Calculated results with some random noise added

When the nearest-neighbour configuration of a vacant O site and the Si_Hf substitutional defect in monoclinic HfO2 is calculated with approximate HSE06, the defect-pair binding energy for Si_Hf(0) + v_O(+2) → Si_Hf–v_O(+2) is 1.32 eV.

We ran approximate HSE06 on the Ge_Ga-N_O complex in β-Ga2O3 (space group C2/m) (remark: Ge_Ga–N_O(+5) is lower with its parts further apart; Ge_Ga–N_O(+5) may not be converged) and found that its energy released by the reaction Ge_Ga(+1) + N_O(+4) → Ge_Ga–N_O(+5) is -1.56 eV.